Predictions of a model fitted to DFT for possibly hypothetical materials

Ir4ScCa2B3 (#115) / ML-DFT-r2SCAN / ε2^inter(1.25 eV): 19.8
Tc2Hg5 (P63/mmc) / ML-DFT-r2SCAN / ε2^inter(1.25 eV): 29.9
SrSn3Se4 (Cmmm) / ML-r²SCAN+rVV10 / ε2^inter(1.25 eV): 9.0
PtLaGe2 (#12) / ML-DFT-r2SCAN / ε2^inter(1.25 eV): 20.7
AlAuZn3 (P21/m) / ML-DFT-r2SCAN / ε2^inter(1.25 eV): 47.3
Au2Cu2Pt3 (#12) / ML-DFT-r2SCAN / ε2^inter(1.25 eV): 38.6
Al2Mn2YC (#123) / ML-DFT-r2SCAN / ε2^inter(1.25 eV): 25.9
Ti14Y3Si6B36 (#139) / ML-DFT-r2SCAN / ε2^inter(1.25 eV): 26.8